Estimates, from a fitted model

For each compound: ML-estimated formation enthalpy [eV atom⁻¹]; ML-estimated temperature of fusion [kelvins]; ML-estimated bulk modulus [gigapascals]
NaH2ClO, -1.46 580 22.6
Zr3P4, -1.33 2200 128
Na3As11, -0.20 690 20.3
RbB3F10, -3.10 330 10.0
CdRh, -0.17 1600 149
Pd2Pt, -0.02 1800 227
In2PtRhTi2, -0.69 1500 148
La0.6Y0.4, -0.06 1200 32.1
LuPt2, -1.01 2400 196
CaCdI4, -1.23 780 17.4
BaLiN, -0.57 1100 42.6
Immm K2CuO2, -1.29 1200 46.8
Be3CdF8, -3.27 1000 55
Ni10Au7, 0.01 1300 174
Zr0.6Hf0.4N0.56, -1.52 2600 183